Estimated by a model fitted to DFT

With estimated r2SCAN+rVV10, we obtain for F-43m NbRuSb(110) on Pnma GeS(001) a work of separation of 1.48 J/m².

With estimated r2SCAN+rVV10, we obtain for pyrite-type RuTe$_{2}$(111) deposited on γ-AgI(111)A a work of separation of 0.88 J/m².

With estimated r2SCAN+rVV10, we obtain for cubic ZnSe(111)A deposited on orthorhombic BaH$_{2}$(001) a work of separation of 1.09 J/m².

With estimated r2SCAN+rVV10, we obtain for delafossite PtCoO$_{2}$(01$\bar{1}$2) deposited on tetragonal GeO$_{2}$(110) (remark: this method failed a lab check: work of separation) a work of separation of 1.72 J/m².